At the ML-r2SCAN with HSE06 band edges level, a Co$_{2}$Si/O-terminated diamond(111) Schottky contact (remark: this method failed a lab check) shows an n-SBH of 3.22 eV.

At the ML-r2SCAN+U level, Y3Ti3CuSeO12 (P-6c2) shows a shear modulus G of 56 GPa.

At the ML-r2SCAN+rVV10 level, trigonal Cu$_{5}$SbTe$_{4}$Se$_{3}$ (P3m1) shows a shear modulus G of 13.2 GPa.

According to ML-r2SCAN+U, monoclinic BaMn$_{3}$P$_{3}$O$_{12}$ (Cc) has a shear modulus G of 36.6 GPa.

At the ML-r2SCAN level, cubic GaCuRuSc (F$\bar{4}$3m) shows a ΔH$_{f}$ of -0.43 eV per atom.

At the ML-r2SCAN+rVV10 level, melt-quenched amorphous Si$_{17.1}$Ta$_{11.7}$Nb$_{1.3}$Ba$_{1.6}$O$_{68.3}$ (remark: a learned potential made the glass) shows an elastic modulus of 67 GPa.

At the ML-r2SCAN level, a dilute Fe solute in In (Fm-3m) shows a solution energy relative to the elemental solute of 1.39 eV.

According to ML-r2SCAN+rVV10, Si2Ge2Te3S6 (Imm2) has a predicted E$_{gap}$ of 0.76 eV.

At the ML-r2SCAN+rVV10 level, P63/mmc MoSe2(0001) on Pna21 ZnGeN2(100) (remark: this method failed a lab check) shows a work of separation of 0.43 J/m^2.

At the ML-r2SCAN+rVV10 level, triclinic InH$_{2}$F$_{10}$Sb (P$\bar{1}$) shows an electron effective mass of 0.77 m_0.

At the ML-r2SCAN level, rhombohedral Pu$_{8}$C$_{4}$SeS$_{3}$ (R$\bar{3}$m) shows a shear modulus G of 56 GPa.

According to ML-r2SCAN+rVV10, melt-quenched amorphous Si$_{22.5}$Al$_{19.9}$O$_{23}$N$_{34.6}$ (remark: a learned potential made the glass) has a formation energy of -1.89 eV per atom.

According to ML-HSE06, Mo incorporated on the Hf sublattice ($\mathrm{Mo_{Hf}}$) in ferroelectric orthorhombic hafnium(IV) oxide (remark: further charges may be stable) has an acceptor ionization energy (0/-) of 3.74 eV.

At the ML-r2SCAN+rVV10 level, orthorhombic Ba$_{4}$Ti$_{6}$PAuO$_{11}$ (Fmm2) shows a ΔH$_{f}$ of -2.92 eV per atom.

At the ML-r2SCAN level, orthorhombic Ag$_{7}$In$_{2}$Zr$_{4}$Te$_{5}$S (Fddd) shows a resistivity ρ at 300 K of 95 μΩ·cm.

At the ML-r2SCAN+rVV10 with HSE06 band edges level, the BaMgF$_{4}$(010)/SiGe(110) heterojunction, fit 2 shows a valence band offset E$_{v}$(BaMgF$_{4}$) − E$_{v}$(SiGe) of -6.35 eV.

According to ML-HSE06 + spin-orbit coupling, In$_{x}$Al$_{1-x}$As (x = 0.5625)/Al$_{0.5625}$Ga$_{0.4375}$P$_{0.1875}$Sb$_{0.8125}$, coherently strained to (001)-oriented In$_{0.75}$Al$_{0.25}$As (remark: this method failed a lab check) has a valence band offset E$_{v}$(In$_{0.5625}$Al$_{0.4375}$As) − E$_{v}$(Al$_{0.5625}$Ga$_{0.4375}$P$_{0.1875}$Sb$_{0.8125}$) of -0.52 eV.

According to ML-r2SCAN+rVV10, monoclinic Ag$_{2}$PuCs$_{2}$Se$_{4}$ (C2/m) has a ΔH$_{f}$ of -1.20 eV per atom.

At the ML model of the study of adsorption in HSE06 (starting from r2SCAN's structures) level, orthorhombic TiZrTe(011) (Pnma) shows a HSE06 adsorption energy of H of -1.27 eV.

At the ML-r2SCAN level, Sr2MgWO6 (C2/m) shows a ΔH$_{f}$ of -3.03 eV per atom.

At the ML-r2SCAN+rVV10 with HSE06 band edges level, I4/mmm NbPd3(001) on Fd-3m MgIn2S4(100) (remark: this method failed a lab check) shows an n-SBH of 0.42 eV.

According to ML-r2SCAN, tetragonal Ag$_{2}$BaGeS$_{4}$(001) (I$\bar{4}$2m) has an ionisation energy of 5.36 eV.

According to ML-r2SCAN+rVV10, monolayer Bi2Te3 on Bi(01-12) has a work per unit area to rigidly separate the interface of 0.35 J/m^2.

According to ML-r2SCAN with HSE06 band edges, interstitial Ge in SrCaGe (Pnma) (remark: further charges may be stable) has a donor level (+/0) above E$_{v}$ of 0.47 eV.